crystal; method; remark; electron barrier from the first layer into the second [eV]
InxGa1−xAs (x = 0.25)/InxAl1−xAs (x = 0.25) heterojunction, coherently strained to (001)-oriented InP; ML-HSE06 with spin–orbit coupling; this method failed a lab check; 0.75
GaAs1−xPx (x = 0.75)/ZnS0.5Se0.3125Te0.1875 heterojunction, coherently strained to (001)-oriented InP; ML-HSE06 with spin–orbit coupling; this method failed a lab check; 0.22
In0.125Ga0.875As0.625P0.375/AlxGa1−xAs (x = 0.3125) heterojunction, coherently strained to (001)-oriented GaAs; ML-HSE06 with spin–orbit coupling; this method failed a lab check; 0.18
InP/Al0.625Ga0.375As0.5625Sb0.4375 heterojunction, coherently strained to (001)-oriented InP; ML-HSE06 with spin–orbit coupling; this method failed a lab check; 0.71
Si0.21875Ge0.65625Sn0.125/Ge heterojunction, coherently strained to (110)-oriented Ge; ML-HSE06 with spin–orbit coupling; this method failed a lab check; 0.06
CdSe/Zn0.625Cd0.375Se on ZnTe(001); ML-HSE06 with spin–orbit coupling; this method failed a lab check; 0.35
In0.8125Al0.1875As/InAs0.375P0.625 on Al0.1875Ga0.8125Sb(001); ML-HSE06 with spin–orbit coupling; this method failed a lab check; 0.05
AlP1−xSbx (x = 0.75)/CdxMg1−xSe (x = 0.1875) heterojunction, coherently strained to (001)-oriented GaSb; ML-HSE06 with spin–orbit coupling; this method failed a lab check; -0.19
InxGa1−xAs (x = 0.5)/AlAs1−xSbx (x = 0.6875) heterojunction, coherently strained to (110)-oriented GaSb; ML-HSE06 with spin–orbit coupling; this method failed a lab check; 1.37
AlxGa1−xAs (x = 0.6875)/GaAs heterojunction, coherently strained to (110)-oriented GaAs0.6875P0.3125; ML-HSE06 with spin–orbit coupling; this method failed a lab check; -0.02
In0.3125Ga0.6875As0.0625Sb0.9375/InAs on GaSb(001); ML-HSE06 with spin–orbit coupling; this method failed a lab check; -0.71
GaAs/Al0.5625Ga0.4375As0.9375P0.0625 heterojunction, coherently strained to (001)-oriented GaAs; ML-HSE06 with spin–orbit coupling; this method failed a lab check; 0.30